Machine-learning estimates, not calculations

| crystal | symmetry | system | theory | remark | result |
|---|---|---|---|---|---|
| alpha-quartz silicon dioxide | P3221 | nearest-neighbor Sn_Si–Be_Si pair | ML-predicted HSE06 | - | E_bind (Be_Si (q = +1) + Sn_Si (q = 0) ⇌ (Be_Si–Sn_Si) (q = +1), positive means attraction) 0.65 eV |
| 2H-WS2 | P63/mmc | In on W's site next to K on W's site | estimated HSE06 | - | E_bind (Fermi level at the valence band maximum, positive means attraction) 1.23 eV |
| polar orthorhombic hafnium dioxide | Pca21 | nearest-neighbor Cu_i–Ag_Hf pair | surrogate HSE06 | - | E_bind (Ag_Hf (q = -1) + Cu_i (q = +2) ⇌ (Ag_Hf–Cu_i) (q = +1), positive means attraction) 1.12 eV |
| monoclinic zirconium oxide | P21/c | nearest-neighbor Mn_i–Nb_Zr pair | ML-predicted HSE06 | - | E_bind (Fermi level in the middle of the gap, positive means attraction) -0.03 eV |
| wurtzite zinc(II) oxide | P63mc | nearest-neighbor Zr_Zn–Sr_Zn pair | surrogate HSE06 | - | E_bind (neutral pair from neutral constituents, positive means attraction) 0.09 eV |
| α-aluminium oxide | R-3c | nearest-neighbor Se_O–Ge_Al pair | ML-predicted HSE06 | shallow levels aren't counted | triple donor level (3+/2+) above Ev 0.81 eV |
| C | Fd-3m | Bi on C's site next to O on C's site | ML-predicted HSE06 | shallow levels aren't counted | double acceptor level (-/2-) above Ev 5.01 eV |
| diamond cubic Si | Fd-3m | Ga on Si's site next to P on Si's site | ML-HSE06 | - | E_bind (Fermi level at the valence band maximum, positive means attraction) 0.78 eV |